Formula & Functional & Remark & Result \\
\hline
non-crystalline As$_{0.15}$Te$_{0.35}$Se$_{0.22}$S$_{0.28}$ & ML-r2SCAN with HSE06's shift & a learned potential made the glass; this method failed a lab check & predicted Tauc bandgap E$_g$ 0.92 eV \\
non-crystalline Ca$_{0.4}$Si$_{0.33}$Sr$_{0.27}$O$_{1.33}$ & ML-r2SCAN & a learned potential made the glass & zero-frequency dielectric constant 10.8 \\